# Learned estimates of DFT results for possibly hypothetical materials (not calculations)

We ran ML-HSE06 hybrid DFT on K3AsOS3 (space group Pnma) and found that its estimated VBM–CBM gap is 3.69 eV.
When Ag2CdSiSe3S (space group Cm) is calculated with ML-r2SCAN+rVV10, the average linear thermal expansion coefficient at 300 K is 5.4 ppm/K.
We ran ML-r2SCAN meta-GGA on Hf3Zn4Cd3O13 (space group C2) (remark: without LO-TO splitting) and found that its maximum zone-center phonon frequency (no LO-TO splitting) is 671 1/cm.
When a-Hf22C51H27 (mass density 3.070 g cm⁻³) is calculated with ML-r2SCAN+rVV10 (remark: a learned potential made the glass), the E_form is 0.11 eV/atom.
When Zn(0001) on top of BaSO4(001) (baryte type) is calculated with ML-r2SCAN+rVV10 with HSE06 band edges, the φ_Bn is 3.96 eV.
We ran ML-GGA-PBEsol on Sc2MgTe7 (space group Cm) and found that its room-temperature resistivity is 66 uOhm cm.
When a-Si0.53Mg0.47O0.417N0.742 is calculated with ML-r2SCAN meta-GGA (remark: a learned potential made the glass), the zero-frequency dielectric constant is 9.6.
We ran ML-r2SCAN meta-GGA on BeAsAlS4 (space group I-4) and found that its shear modulus is 24.4 GPa.
When Zn on 3C-SiC(110) is calculated with ML-r2SCAN with HSE06 band edges (remark: this method failed a lab check), the φ_Bn is 0.73 eV.
When Pd(111) on top of HfO2(001) (tetragonal zirconia structure) is calculated with ML-r2SCAN+rVV10 (remark: this method failed a lab check), the W_sep is 1.23 J m⁻².
When Co51Ni29P20 metallic glass is calculated with ML-r2SCAN meta-GGA (remark: a learned potential made the glass), the material density is 8.14 g/cm3.
We ran ML-HSEsol on LiSc3GeSb2PdPt2 (space group P-1) and found that its E_f is -1.14 eV/atom.
When the (110) surface of Sn6Ge (space group C2/c) is calculated with an ML model of the study of adsorption in HSE06 (starting from r2SCAN's structures), the S adsorption energy (HSE06) is -0.35 eV.
When the Ge_Ru + Ru_Ge antisite pair in YRu2Ge2 (space group I4/mmm) (charge: 0) is calculated with ML-r2SCAN meta-GGA, the ΔE for site exchange of a nearby atom pair is 3.25 eV.
When CaNiS2 (space group P3m1) is calculated with ML-r2SCAN+rVV10, the shear modulus is 29.1 GPa.
We ran ML-HSE06 hybrid DFT on C2H20CuNa2N6O22P6 (space group P-1) and found that its estimated VBM–CBM gap is 4.36 eV.